Surrogate-model predictions for real and hypothetical materials (not first-principles results):

## monoclinic Al₂N₃H₃ (#10)
ML-r2SCAN results
remark: without LO-TO splitting
ω_max(Γ): 3568 cm⁻¹

## glassy Ge₁₄Si₅₇Te₂₉
ML-r2SCAN results
remark: a learned potential made the glass
zero-frequency dielectric constant: 15.7

## IrSn₂/GaAs (100)
ML-r2SCAN results
interfacial energy: 0.99 J/m²

## monoclinic Cs₂KPu₃O₁₂ (#12)
ML-r2SCAN results
hole effective mass: 6.4 mₑ

## andalusite-type Al₂GeO₅(110)
ML-r2SCAN results
VBM depth below vacuum: 8.04 eV

## hexagonal Sr₃IrPt₂O₃ (#189)
ML-PBEsol + spin-orbit coupling results
room-temperature resistivity: 22.1 μΩ cm

## monoclinic GaAl₂Sb₃ (#9), platinum dopant on a gallium site (Pt_Ga)
ML-DD-RSH-CAM results
remark: further charges may be stable
charge-state transition level (0/1-) referenced to the VBM: 0.61 eV

## tetragonal Na₄ZrMo₄O₁₆(211) (#88)
ML-r2SCAN results
VBM depth below vacuum: 7.29 eV